Output of a DFT surrogate for known or invented materials:

## YCu5 on a CdZnTe2(110) substrate
ML-r2SCAN with HSE06 band edges results
remark: this method failed a lab check
n-SBH: 0.33 eV

## IrSn on an AlN(000-1) substrate
ML-r2SCAN with HSE06 band edges results
remark: this method failed a lab check
n-SBH: 3.20 eV

## NbPd3 on a 4H-SiC(000-1) substrate
ML-r2SCAN with HSE06 band edges results
remark: this method failed a lab check
n-SBH: 1.18 eV

## La5Si3 on an AlGaAs2(001) substrate
ML-r2SCAN with HSE06 band edges results
remark: this method failed a lab check
n-SBH: 0.52 eV

## TaNi2Ga on a SiGe(110) substrate
ML-r2SCAN with HSE06 band edges results
remark: this method failed a lab check
n-SBH: 0.62 eV

## TiRe on a ZnTe(110) substrate
ML-r2SCAN with HSE06 band edges results
remark: this method failed a lab check
n-SBH: 0.94 eV

## Hf5Ga3 on a Si(111) substrate, with Se segregation
ML-r2SCAN with HSE06 band edges results
remark: this method failed a lab check
n-SBH: 0.38 eV

## OsB2 on 4H-SiC(000-1)
ML-r2SCAN with HSE06 band edges results
remark: this method failed a lab check
n-SBH: 1.24 eV